| crystal | functional | remark | energy of formation per atom [eV/atom] |
|---|---|---|---|
| amorphous Al95Sc5 oxynitride with 38% N | ML-r²SCAN | a learned potential made the glass | -2.4 |